Predictions of a model fitted to DFT for possibly hypothetical materials:

When Gd5Er5Ru4O28 [P1, no. 1] is calculated with ML-HSE06 (remark: 4f levels left out), the estimated bandgap energy is 0.75 eV.

When cesium tetrabromopalladate(II) [I422, no. 97] is calculated with ML-HSE06, the estimated bandgap energy is 2.90 eV.

When MgZn2P2 [P-3m1, no. 164] is calculated with ML-GW (G0W0 from HSE06), the estimated bandgap energy is 1.65 eV.

We ran ML-HSE06 on La6Cu9Si6Ag2Pt [Cmcm, no. 63] and found that its estimated bandgap energy is 0.00 eV.